Estimates from a network trained on simulations for materials that may not exist:

[ML-DFT (r2SCAN)] MgRh3B [P-62m]: plasma energy = 3.94 eV
[ML-DFT (r2SCAN)] Ag2LaSbSe4 [I-4m2]: plasma energy = 1.59 eV
[ML-DFT (r2SCAN)] hexagonal Ta5Ni3 [No. 193]: plasma energy = 2.75 eV
[ML-DFT (r2SCAN)] Hf6Si4MoPd3Rh2 [Pmmm]: plasma energy = 2.64 eV
[ML-DFT (r2SCAN)] Y2Rh5B4 [Fmmm]: plasma energy = 3.28 eV
[ML-DFT (r2SCAN)] Y14FeSi2PdRu2 [P63/mmc]: plasma energy = 1.41 eV
[ML-DFT (r2SCAN)] Sr5Ca5CuPd [P-6m2]: plasma energy = 2.32 eV
[ML-DFT (r2SCAN)] tetragonal Tm4TiN5 [No. 87]: r2SCAN plasma frequency = 3.47 eV
[ML-DFT (r2SCAN)] tetragonal ZrTaNiRh [No. 99]: plasma energy = 4.38 eV
[ML-DFT (r2SCAN)] trigonal Hf6CSe5 [No. 162]: plasma energy = 2.64 eV
[ML-DFT (r2SCAN)] Hf5Al11 [P4mm]: plasma energy = 3.61 eV
[ML-DFT (r2SCAN)] hexagonal Hf5SrZn6 [No. 175]: plasma energy = 2.26 eV
[ML-DFT (r2SCAN)] orthorhombic CoIr2Pt6Rh6O [No. 65]: plasma energy = 4.83 eV
[ML-DFT (r2SCAN)] orthorhombic Fe2Co9Pd2Ru2Rh9 [No. 63]: plasma energy = 3.95 eV
[ML-DFT (r2SCAN)] ZrAlAu6 [C2/m]: plasma energy = 4.30 eV
[ML-DFT (r2SCAN)] rhombohedral ZrSc2MnFe6Co3 [No. 166]: plasma energy = 2.96 eV